Note: every value here is a machine-learned estimate of the named method's result; none was calculated or measured. Some random noise has been added.

For the WNi4/Si(110) interface with a substitutional B atom (remark: an idealized interface), surrogate r²SCAN gives the segregation energy (best interface site versus semiconductor bulk, negative values favour pile-up) as about -0.9 eV.
The surrogate HSE06 attachment energy (one extra neutral interstitial joining a neutral cluster, positive if bound) for Si (silicon) containing a single Na interstitial attached to a vacancy decorated with three Ga on adjacent substitutional sites is about 2.26 eV.
Property: dopant segregation energy (best interface site relative to the semiconductor interior, negative if the interface is preferred); system: a single Ga atom replacing Si at the plane of contact between PdGa (relaxed from COD 8103055) and Si(001) (remark: an idealized interface); surrogate r²SCAN value: about -0.81 eV.
The surrogate r²SCAN result for the segregation energy (best interface site versus semiconductor bulk, negative values favour pile-up) of an interface between Al and Ge(111) containing the C_Ge substitutional defect (remark: an idealized interface) is about -1.9 eV.
What does surrogate r²SCAN give for the segregation energy (energy change on moving the dopant from inside the semiconductor to its most stable interface site) of a single Hf interstitial at the interface between Nb3Ge (A15) and Si(111) (remark: an idealized interface)? -3.32 eV.
The table lists the surrogate r²SCAN energy of segregation (dopant at the optimal interface site minus dopant in the semiconductor) for an interstitial Ru atom at the interface between CuAl (relaxed from COD 9017528) and Si(111) (remark: an idealized interface) as -2.9 eV.
Within surrogate HSE06, the pair binding energy for neutral defects (> 0 is attractive) for the Mn–Ga complex (MnGe–GaGe) in diamond-cubic germanium (#227) comes to 0.6 eV.
What does surrogate r²SCAN give for the segregation energy (final minus initial energy as the dopant leaves the semiconductor interior for the best interface site) of the Pd interstitial in the interfacial region of ScCu/Si(001) (remark: an idealized interface)? -1.5 eV.
At the surrogate HSE06 level, the pair binding strength (energy by which the neutral pair lies below its separate neutral constituents) for one Cl atom adsorbed on the sheet and one C atom adsorbed on the sheet side by side in 1L MoS2 is 0.8 eV.
Applied to a vacancy whose nearest neighbours include three Bi and one Mg in Ge, surrogate HSE06 gives the total binding energy (neutral cluster relative to all its separate neutral parts, positive if bound) as 6.18 eV.
Going by surrogate r²SCAN, the dopant segregation energy (best interface site relative to the semiconductor interior, negative if the interface is preferred) for C at a site normally held by Si where Re meets Si(111) (remark: an idealized interface) should be -1.0 eV.
According to surrogate HSE06, the full dissociation energy (cost of separating the cluster into a vacancy and individual dopants, all neutral) for the vacancy-centred B3ZnV cluster in α-Ge equals 1.0 eV.
Turning to a single N interstitial added to the vacancy-centred C2V cluster in diamond-cubic germanium (Fd3̄m), the surrogate HSE06 trapping energy (energy released when the neutral cluster binds one more neutral interstitial) amounts to 3.6 eV.
Surrogate HSE06 binding energy E_b for neutral defects (positive = bound) for the Ru–Nb complex (Ru_Si–Nb_i) in zinc-blende Si0.5Ge0.5 (F-43m, no. 216, long-range-ordered alloy): about 2.0 eV.
For a system consisting of the F_i defect at the interface that SiGe(110) forms with Zr2Si (remark: an idealized interface), the surrogate r²SCAN interfacial segregation energy is -1.2 eV.
The table lists the surrogate HSE06 E_bind for neutral pair from neutral constituents (positive means attraction) for a pair made of a F substitutional on O and a Li substitutional on Zn in wurtzite zinc monoxide as 3.38 eV.
Method: surrogate HSE06; property: pairing energy (> 0 is attractive) for neutral defects; structure: the Zr_Ga-Hf_i complex in GaN; value: -0.2 eV.
